Estimates, from a fitted model

Columns: ML-estimated highest phonon frequency ω_max [cm⁻¹]; ML-estimated Knoop hardness [gigapascals]; ML-estimated volume per atom [Å³]; ML-estimated melting point T_m [K]
As2Ba2Sc is 224 3.0 30 1783
Br3CoLuO13Ta is 901 3.8 14.5 956
La2Rb2S10Ti3 [I4/mmm] is 441 2.2 24 1344
LiNiAsO4 is 902 5.1 10.6 1519
Na2NiTa2 is 324 2.7 22 1132
Ba4N3OY is 606 3.9 23 1426
CdCo2Se4 is 276 3.1 19.8 1226
Tl2C0.25Si0.75O3 is 1247 2.1 18.4 889
Ca2Se6WZn [I4/m] is 310 2.6 25 1213
As2NiZr is 259 5.3 16.3 1583
CuLi2O8Te2 is 818 6.0 11.0 1183
LaAs7 is 264 3.5 24 1085
CaF4Ge is 515 2.0 14.5 763
Tb6V2Ni3Cu5O22 is 777 9 11.9 1680
TmS0.6Se0.4 is 285 4.3 21 2337
As7Yb3 is 231 4.2 21 1418